Output of a DFT surrogate for known or invented materials.

Within ML-DFT-r2SCAN, LaBa4B (11-20) in P6/mmm is found to have an E_vac − E_F of 2.3 eV.
Y4Mg2Ga9Ni7Ir6 (102) in Pmmm was studied in ML-DFT-r2SCAN, where its E_vac − E_F equals 4.0 eV.
Within ML-DFT-r2SCAN, Pd3Tl (111) in Pm-3m is found to have an E_vac − E_F of 4.6 eV.
TaV2Rh (113) in Ama2 was studied in ML-DFT-r2SCAN, where its E_vac − E_F equals 4.2 eV.
Within ML-DFT-r2SCAN, the (010) surface of PCuPdS2 in Cmc21 is found to have an E_vac − E_F of 5.1 eV.
Ta10Sn3Sb3 (100) in Fmm2 was studied in ML-DFT-PBEsol, where its E_vac − E_F equals 4.2 eV.
The (101) surface of Rh3Ge in I4/mcm was studied in ML-DFT-r2SCAN, where its E_vac − E_F equals 4.8 eV.
CaY3Mg4 (111) in P4/mmm was studied in ML-DFT-r2SCAN, where its E_vac − E_F equals 3.2 eV.
Ag8PdPt2 (105) in Immm was studied in ML-DFT-r2SCAN, where its E_vac − E_F equals 4.6 eV.
Ta5Nb5Co6 (11-22) in P6_3/mcm was studied in ML-DFT-PBEsol, where its E_vac − E_F equals 4.3 eV.
Co3RhN (111) in Pm-3m was studied in ML-DFT-r2SCAN, where its E_vac − E_F equals 5.3 eV.
Rh2Zr4Te13 (10-1) in C2/m was studied in ML-r2SCAN+rVV10, where its E_vac − E_F equals 5.0 eV.
Within ML-DFT-r2SCAN, KBa7Nb4Pd12O12 (110) in I4mm is found to have an E_vac − E_F of 2.7 eV.
LuAg (111) in Pm-3m was studied in ML-DFT-r2SCAN, where its E_vac − E_F equals 3.1 eV.
GdZnSi3 (211) in I4mm was studied in ML-r2SCAN+rVV10, where its E_vac − E_F equals 4.1 eV.
Within ML-DFT-r2SCAN, Ba4InBi (20-1) in C2/c is found to have an E_vac − E_F of 2.4 eV.